Estimates, from a fitted model

Columns: ML-estimated band gap E_g [electron-volts]; ML-estimated highest phonon frequency [cm^-1]; ML-estimated Debye temperature θ_D [kelvins]
Ba0.6Zn0.4Cd2As2 is 0.52 193 223
GaSb₀.₄P₀.₆ is 1.5 361 352
InCuSi0.06Ge0.94Se4 is 1.5 334 219
Cs0.01K1.99Ni3Se4 is 0.9 283 177
CaS₁₃Si₂W₄ is 1.6 605 286
ClInO₄Sb₂ is 2.8 631 288
ZrO₁.₉S₀.₁ is 4.8 724 560
Sc₀.₉Y₀.₁KS₂ is 3.2 343 371